# Neural-network predictions for materials that may not exist

formula; method; remark; conduction-edge offset (barrier for electrons) [eV]
amorphous La0.6P0.4O1.9 on GaN; ML-r2SCAN with hybrid band edges; "a learned potential made the glass; this method failed a lab check"; 3.01
a-Tm0.7Sn0.3O1.65/4H-SiC insulator-semiconductor interface; ML-r2SCAN with hybrid band edges; "a learned potential made the glass; this method failed a lab check; 4f levels left out"; -0.66